crystal & space group & method & elastic stiffness C13 [GPa] \\
\hline
triclinic C$_{26}$H$_{10}$F$_{2}$N$_{4}$Se$_{2}$ & P$\bar{1}$ & ML-r2SCAN+rVV10 & 11 \\
hexagonal TaRu$_{5}$ & P$\bar{6}$2m & ML-r2SCAN & 199 \\
trigonal Ba$_{3}$Pt$_{2}$O$_{6}$ & P$\bar{3}$m1 & ML-r2SCAN+U & 53 \\
tetragonal LiCu$_{2}$SbTe$_{4}$ & I$\bar{4}$2m & ML-r2SCAN+rVV10 & 35 \\
Ca2In2Ga & C2/m & ML-r2SCAN & 22 \\
SrCs2TeO2F4 & P-1 & ML-r2SCAN & 18 \\
orthorhombic Sc$_{3}$Si$_{4}$Bi$_{3}$ & Pmm2 & ML-r2SCAN+rVV10 & 38 \\
Ca4NiCuP2 & Pm & ML-r2SCAN & 31 \\
tetragonal Pd$_{5}$CuP & P4/mmm & ML-r2SCAN & 138 \\
tetragonal CaTaIr$_{2}$ & P4/mmm & ML-r2SCAN & 98 \\
orthorhombic SrAg$_{2}$SiS$_{4}$ & I222 & ML-r2SCAN & 38 \\
YScZnInAs4Pd2 & I-4m2 & ML-r2SCAN & 68 \\
trigonal SnSrO$_{2}$ & P3$_{1}$21 & ML-r2SCAN+U & 39 \\
Ba2AgZn4Si3 & P-4m2 & ML-r2SCAN & 45 \\
Ge2O3 & R-3 & ML-r2SCAN+rVV10 & 13 \\
monoclinic TiAl$_{5}$B$_{4}$ & C2/m & ML-r2SCAN & 38 \\